Estimates, from a fitted model

Columns: ML-estimated band gap energy [eV]; ML-estimated linear expansion coefficient [10⁻⁶/K]; ML-estimated bulk modulus K [GPa]
ZnCl1.9F0.1 [#166], 6.21 23.2 19
RbLi8B21O36, 6.95 19.8 41
IrGe3As3, 0.83 8.5 110
Ca2HoNbO6, 3.99 9.6 150
WSe0.8O1.2, 1.31 6.5 90
Rb4(HfSe5)3, 1.88 23.8 22
NiSr2Ge2O7, 4.02 10.9 90
Sr2MnO2Cu2S2, 1.95 14.7 76
HgLaCs2Br7, 3.42 28.8 16
Mg2Os2O7, 0.16 5.7 180
Ba2.25Sr0.75Y4O9, 5.20 10.8 110
Mn2FeO5 [Pbam], 1.25 9.4 160
SrH6As2O7, 5.08 22.6 34
Tl2Si1.92Sn0.08Hg3S8, 2.52 13.9 30
CsPb2Cl2.64Br2.36, 4.06 35.1 16
EuSP, 0.98 14.1 52